These calculated values have been blurred a little, so none is exact.

If you need the barrier height for electrons going from PtSe2 to CaI2 for CaI2 on PtSe2, approximate r2SCAN+rVV10 with HSE06 band edges gives about 1.36 eV.
With the approximate r2SCAN+rVV10 with HSE06 band edges functional, the barrier height for electrons going from MoS2 to HfS3 for HfS3 on MoS2 works out to -0.6 eV.
The entry for the WTeSe/WSi2N4 vdW heterojunction records the approximate r2SCAN+rVV10 with HSE06 band edges barrier height for electrons going from WSi2N4 to WTeSe as about -1.10 eV.
The barrier height for electrons going from Mo0.75W0.25Se2 to PtSTe for the PtSTe/Mo0.75W0.25Se2 vdW heterojunction, according to approximate r2SCAN+rVV10 with HSE06 band edges, is -0.22 eV.
For the barrier height for electrons going from WTeS to BiOCl of the BiOCl/WTeS vdW heterojunction, approximate r2SCAN+rVV10 with HSE06 band edges yields 0.0 eV.
In the case of the GeBi2Te4/BiTeI vdW heterojunction, the barrier height for electrons going from BiTeI to GeBi2Te4 from approximate r2SCAN+rVV10 with HSE06 band edges is 0.58 eV.
Approximate r2SCAN+rVV10 with HSE06 band edges predicts the barrier height for electrons going from WS2 to PdS2 for PdS2 on WS2 to be -0.46 eV.
With exchange and correlation described by approximate r2SCAN+rVV10 with HSE06 band edges, the barrier height for electrons going from BiTeCl to PbI2 for PbI2 on BiTeCl is about 1.33 eV.
Property: barrier height for electrons going from Mo0.25W0.75Te2 to HfSeS; system: the HfSeS/Mo0.25W0.75Te2 vdW heterojunction (remark: unreliable, as it has next to no gap); approximate r2SCAN+rVV10 with HSE06 band edges value: about -0.68 eV.
For reference, the approximate r2SCAN+rVV10 with HSE06 band edges barrier height for electrons going from Cu2WS4 to Bi2Te2S for the Bi2Te2S/Cu2WS4 vdW heterojunction is about -1.1 eV.
Evaluating the barrier height for electrons going from WTeSe to MgBr2 for the MgBr2/WTeSe vdW heterojunction with approximate r2SCAN+rVV10 with HSE06 band edges gives about 1.57 eV.
The barrier height for electrons going from InSe to PtSTe that approximate r2SCAN+rVV10 with HSE06 band edges assigns to the PtSTe/InSe vdW heterojunction is about 0.03 eV.
